Predictions of a model fitted to DFT for materials that may not exist (not simulated directly)

- BaMg2NiGe (I4mm): ML-r2SCAN meta-GGA C13 33 GPa
- CeDyAl12Rh5 (Immm): ML-r2SCAN meta-GGA unscreened plasma energy (minimum over polarisation directions) 2.18 eV
- CaTe2P2 (P6_3/mmc): ML-r2SCAN shifted to the HSE06 gap α_dir(589 nm) 15.5 per μm
- Sr6Bi2AsN (P21/c): ML-r2SCAN+rVV10 and r2SCAN hole polaron effective mass 0.66 m₀
- antifluorite sodium telluride: ML-r2SCAN+rVV10 F_vib including zero-point energy at 298 K -46 meV per atom
- MnV2(P2O7)2 (P-1): ML-r2SCAN+U C33 154 GPa
- AgSn4Pd4S7 (I4/mmm): ML-r2SCAN+rVV10 figure of merit ρ0λ 33.8 ×10⁻¹⁶ Ω m²
- BaGeSe3 (Cmce), at 300 K: ML-r2SCAN+rVV10 coherence contribution to lattice thermal conductivity in percent 23.1